## Al4Au3Hg3Lu3Pr3 in Cmmm
ML-r2SCAN results
ΔH_f: -0.67 eV/atom

## amorphous Si0.77Al0.14P0.09O1.975
ML-r2SCAN results
remark: a learned potential made the glass
static relative permittivity: 4.08

## AsNiO7Re in P-3
ML-r2SCAN+U results
G-modulus: 40.9 GPa

## Fm-3m Li2O (111) deposited on P-4m2 InGaP2 (112) [zincblende (110)]
ML-r2SCAN+rVV10 results
remark: this method failed a lab check
interface separation energy: 0.39 J/m^2

## CsH in Pm-3m, hydrogen monovacancy
ML-DD-RSH-CAM results
remark: further charges may be stable
(+1/0) CTL above the VBM: 3.29 eV

## CaCuCd in Pnma, (100) surface
ML-r2SCAN results
E_ads(O) from r2SCAN: -1.68 eV

## AsRbS3 in Pna21, (100) surface
ML-r2SCAN results
IP: 5.32 eV

## O4SnZn2 in Imma, nitrogen at the oxygen position, growth conditions giving the lowest defect formation energy
ML-r2SCAN with HSE06 band edges results
remark: further charges may be stable
defect formation energy at mid-gap: 2.76 eV

## IrLa3O7 in P21/c
ML-r2SCAN results
electron band mass: 8.1 mₑ

## O4ScTa in P2/m
ML-r2SCAN results
ε_∞: 4.73

## Al6O2SSe2Te4 in P3
ML-HSE06 results
ε_∞: 5.32

## WSi2N4 monolayer/TiTe2
ML-r2SCAN+rVV10 with HSE06 band edges results
remark: this method failed a lab check
electron barrier height: 2.00 eV

## MoTe2 monolayer/TaC (100)
ML-r2SCAN+rVV10 results
unrelaxed interfacial cleavage energy: 0.81 J/m^2

## Mo3Si/α-Ga2O3 (0001) Schottky contact
ML-r2SCAN results
interfacial energy: 0.66 J/m^2

## As2FeMn in P21/m, (011) surface
ML-r2SCAN results
WF: 4.93 eV

## BaScTe3 in C2/m
ML-r2SCAN results
clamped-ion permittivity ε_∞ computed with the r2SCAN functional: 8.5

## MgCr/a-Al2O3, with 4.5 O/nm² at the interface
ML-r2SCAN results
remark: a learned potential made the glass
work of separation with slabs frozen at the interface geometry: 2.44 J/m^2

## BiBr2Cl in C2
ML-r2SCAN+rVV10 results
hole effective mass: 2.17 mₑ

## KLaO8W2 in I-4
ML-r2SCAN results
hole effective mass: 4.2 mₑ

## CdHfTa2O8 in C2/c
ML-HSE06 results
remark: without LO-TO splitting
highest phonon wavenumber at q = 0 (without LO–TO splitting): 872 cm⁻¹

## CrP2/AlP (001) Schottky contact
ML-r2SCAN results
interfacial energy: 1.46 J/m^2

## amorphous Ga0.18Ge0.36Te0.32Se0.14
ML-HSE06 results
remark: a learned potential made the glass
predicted bandgap without tail states: 1.55 eV

## CuErP2 in Pnma
ML-r2SCAN results
Drude plasma energy ħΩ_p: 2.73 eV

## CoPtSe4 in P2/m, (001) surface
ML-RPBE results
adsorption energy of atomic nitrogen at the GGA-RPBE level: 2.19 eV